ML estimates for real and hypothetical materials (not first-principles results).

InCrSeO6 [Pc, No. 7] was studied in ML-HSE, where its predicted energy band gap equals 2.75 eV.
Within ML-HSE, Cd6Al12O25 [C2, No. 5] is found to have a predicted energy band gap of 3.92 eV.
Within ML-GW (G0W0 from r2SCAN), MgAg2SiS4 [I-42m, No. 121] is found to have a predicted energy band gap of 2.94 eV.
Mg4As2O [I4/mmm, No. 139] was studied in ML-DD-r2SCANH with spin-orbit coupling, where its predicted energy band gap equals 2.16 eV.
Ni2SrNAs [P4/nmm, No. 129] was studied in ML-HSE, where its predicted energy band gap equals 0.00 eV.
Ga3KTe8Cl12 [P1, No. 1] was studied in ML-GW (G0W0 from HSE06), where its predicted energy band gap equals 2.48 eV.
TlInP2S7 [P21] was studied in ML-HSE06 with spin-orbit coupling, where its predicted energy band gap equals 2.96 eV.
Within ML-HSE, Zn7Be2Mg9O18 [P-43m, No. 215] is found to have a predicted energy band gap of 4.10 eV.
Cu2Dy3La3Si2S14 [P3, No. 143] was studied in ML-HSE (remark: 4f levels left out), where its predicted energy band gap equals 2.58 eV.
Fe9Ni2Ir3Pd6Rh10 [P4/mmm] was studied in ML-HSE, where its predicted energy band gap equals 0.00 eV.
Ca6Si5Mo5N10 [Pmmn, No. 59] was studied in ML-HSE, where its predicted energy band gap equals 0.00 eV.
Sr2PoO [P4/nmm, No. 129] was studied in ML-DD-r2SCANH with spin-orbit coupling, where its predicted energy band gap equals 2.78 eV.
Within ML-HSE, SbIBrF [R3m, No. 160] is found to have a predicted energy band gap of 2.74 eV.
AgAlGeO4 [I-4] was studied in ML-DD-r2SCANH with spin-orbit coupling, where its predicted energy band gap equals 5.29 eV.
Within an ML model of an optimally tuned hybrid with spin-orbit coupling, Mg8Hg4Zn3BeS16 [I-4m2] is found to have a predicted energy band gap of 3.34 eV.
MoPdSr2O6 [C2/m, No. 12] was studied in ML-HSE, where its predicted energy band gap equals 2.35 eV.